Neural-network predictions for materials that may not exist (not simulated directly).

rhombohedral Ba$_4$MgGa$_3$C$_4$O$_{11}$F$_5$ in #146 by ML-r2SCAN => ⟨ħω_LO⟩ 41.1 meV